Crystal & Theory & Free energy of grain boundary segregation [eV] \\
\hline
aluminum containing dissolved manganese at 550 kelvin & ML-r2SCAN meta-GGA & -0.1 \\
Ru in Ti at 600 K & ML-r2SCAN meta-GGA & -0.5 \\
tantalum containing dissolved chlorine at 600 kelvin & ML-r2SCAN meta-GGA & -1.9 \\
platinum containing dissolved titanium at 850 kelvin & ML-r2SCAN meta-GGA & 0.0 \\
molybdenum containing dissolved tin at 550 kelvin & ML-r2SCAN meta-GGA & -0.9 \\
platinum containing dissolved osmium at 600 kelvin & ML-r2SCAN meta-GGA & 0.0 \\
platinum containing dissolved hydrogen at 500 kelvin & ML-r2SCAN meta-GGA & -0.2 \\
copper containing dissolved hafnium at 700 kelvin & ML-r2SCAN meta-GGA & -0.8 \\
F in Cu at 500 K & ML-r2SCAN meta-GGA & -1.0 \\
platinum containing dissolved nitrogen at 700 kelvin & ML-r2SCAN meta-GGA & -0.3 \\
Cr in Au at 600 K & ML-r2SCAN meta-GGA & -0.1 \\
aluminum containing dissolved fluorine at 650 kelvin & ML-r2SCAN meta-GGA & -0.7 \\
Sn in Cu at 800 K & ML-r2SCAN meta-GGA & -0.6 \\
copper containing dissolved hydrogen at 750 kelvin & ML-r2SCAN meta-GGA & -0.2 \\
tantalum containing dissolved tin at 600 kelvin & ML-r2SCAN meta-GGA & -0.4 \\
platinum containing dissolved beryllium at 650 kelvin & ML-r2SCAN meta-GGA & -0.4 \\
Mg in hcp Co at 450 K & ML-r2SCAN meta-GGA & -0.5 \\
aluminum containing dissolved hydrogen at 900 kelvin & ML-r2SCAN meta-GGA & -0.2 \\
Sn in Cu at 450 K & ML-r2SCAN meta-GGA & -0.6 \\
cobalt containing dissolved silicon at 800 kelvin & ML-r2SCAN meta-GGA & -0.3 \\
P in Cu at 850 K & ML-r2SCAN meta-GGA & -0.8 \\
copper containing dissolved technetium at 450 kelvin & ML-r2SCAN meta-GGA & -0.3 \\
palladium containing dissolved yttrium at 900 kelvin & ML-r2SCAN meta-GGA & -0.4 \\
molybdenum containing dissolved niobium at 850 kelvin & ML-r2SCAN meta-GGA & -0.1 \\
Ba in Al at 700 K & ML-r2SCAN meta-GGA & -2.2 \\
H in Au at 850 K & ML-r2SCAN meta-GGA & -0.1 \\
tungsten containing dissolved yttrium at 400 kelvin & ML-r2SCAN meta-GGA & -1.9 \\
tungsten containing dissolved beryllium at 600 kelvin & ML-r2SCAN meta-GGA & -1.9 \\
iridium containing dissolved carbon at 600 kelvin & ML-r2SCAN meta-GGA & -1.2 \\
molybdenum containing dissolved nickel at 500 kelvin & ML-r2SCAN meta-GGA & -1.2 \\
aluminum containing dissolved barium at 500 kelvin & ML-r2SCAN meta-GGA & -2.3 \\
V in Mo at 900 K & ML-r2SCAN meta-GGA & 0.0 \\